Estimated by a model fitted to DFT

* cubic Ca3SnO(110) covered by rhombohedral TeO3(01-12): ML-predicted r2SCAN+rVV10 W_sep 4.12 J/m2
* CuZn(110)/SrMoO3(110) interface: ML-predicted r2SCAN+rVV10 (remark: this method has passed no lab check, and failed one on pairs that react) W_sep 1.14 J/m2
* monoclinic TaSb2(001) covered by cubic NbN(100): ML-predicted r2SCAN+rVV10 W_sep 2.19 J/m2
* trigonal HfSe2(0001) covered by orthorhombic PtO2(010): ML-predicted r2SCAN+rVV10 W_sep 0.32 J/m2
* cubic CeO2(111) covered by rhombohedral PtCoO2(0001): ML-predicted r2SCAN+rVV10 (remark: this method failed a lab check: work of separation) W_sep 2.79 J/m2
* cubic KMgH3(100) covered by cubic Cu3Au(100): ML-predicted r2SCAN+rVV10 (remark: this method failed a lab check: work of separation) W_sep 0.69 J/m2
* orthorhombic HfSi2(010) covered by orthorhombic Co2Si(100): ML-predicted r2SCAN+rVV10 W_sep 5.53 J/m2
* cubic NdHg(100) covered by tetragonal Ta2Si(101): ML-predicted r2SCAN+rVV10 W_sep 2.91 J/m2
* rhombohedral InF3(11-20) covered by monoclinic CaGa4O7(110): ML-predicted r2SCAN+rVV10 W_sep 1.95 J/m2
* P-3m1 PtSe2(0001) on P-3m1 Ti2O(10-10): ML-predicted r2SCAN+rVV10 W_sep 2.96 J/m2
* Ca(111) on SrF2(110) (fluorite structure): ML-predicted r2SCAN+rVV10 (remark: this method failed a lab check: a work of adhesion's change between two substrates) W_sep 0.57 J/m2
* rhombohedral Bi(0001) covered by cubic MgAu(111): ML-predicted r2SCAN+rVV10 W_sep 0.93 J/m2
* orthorhombic Ga(001) covered by hexagonal Zr(0001): ML-predicted r2SCAN+rVV10 W_sep 3.2 J/m2
* orthorhombic LaOS(110) covered by orthorhombic Cu2CdSiS4(010): ML-predicted r2SCAN+rVV10 W_sep 0.77 J/m2
* Fd-3m LuRh2(111) on Pm-3m YbHg(111): ML-predicted r2SCAN+rVV10 W_sep 3.14 J/m2
* I4/mcm Zr2Ni(110) on P-3m1 Co2AlSi2(0001): ML-predicted r2SCAN+rVV10 W_sep 4 J/m2
* Pm-3m BaMoO3(110) on F-43m AlP(110): ML-predicted r2SCAN+rVV10 (remark: this method failed a lab check: work of separation) W_sep 1.77 J/m2
* P63mc AlN(11-20) on Pnma Sr2Sn(100): ML-predicted r2SCAN+rVV10 W_sep 1.02 J/m2
* tetragonal HgCdTe2(001) [zincblende (100)] covered by cubic TaC(100): ML-predicted r2SCAN+rVV10 (remark: this method failed a lab check: work of separation) W_sep 0.79 J/m2
* P6/mmm ThNi2(0001) on P42/mnm RuO2(100): ML-predicted r2SCAN+rVV10 W_sep 4.74 J/m2
* tetragonal Sn(110) covered by hexagonal Zr(0001): ML-predicted r2SCAN+rVV10 W_sep 2.82 J/m2
* tetragonal KInTe2(211) covered by tetragonal PdHg(110): ML-predicted r2SCAN+rVV10 (remark: this method failed a lab check: work of separation) W_sep 0.76 J/m2
* orthorhombic FeP2(001) covered by cubic Au(100): ML-predicted r2SCAN+rVV10 (remark: this method failed a lab check: work of separation) W_sep 2.28 J/m2
* orthorhombic MgSiN2(010) covered by orthorhombic LaGaO3(110): ML-predicted r2SCAN+rVV10 W_sep 2.21 J/m2
* P63/mmc Be(0001) on F-43m InP(110): ML-predicted r2SCAN+rVV10 (remark: this method failed a lab check: work of separation) W_sep 1.24 J/m2
* Fm-3m Ir(110) on Pm-3m MgPd(110): ML-predicted r2SCAN+rVV10 W_sep 3.77 J/m2
* cubic Xe(111) covered by tetragonal RuO2(110): ML-predicted r2SCAN+rVV10 (remark: this method failed a lab check: work of separation) W_sep 0.29 J/m2
* hexagonal ZrB2(0001) covered by hexagonal Pd2Si(0001): ML-predicted r2SCAN+rVV10 W_sep 4.62 J/m2
* F-43m ZnS(111)B on P-3m1 BaMg2As2(0001): ML-predicted r2SCAN+rVV10 W_sep 1.13 J/m2
* hexagonal PrBr3(10-11) covered by cubic HfIr3(110): ML-predicted r2SCAN+rVV10 (remark: this method failed a lab check: work of separation) W_sep 1.16 J/m2
* cubic PbTiO3(100) covered by cubic CuS2(100): ML-predicted r2SCAN+rVV10 (remark: this method failed a lab check: work of separation) W_sep 0.82 J/m2
* P6/mmm AlB2(10-12) on P-421m BaSe3(100): ML-predicted r2SCAN+rVV10 (remark: this method failed a lab check: work of separation) W_sep 1.61 J/m2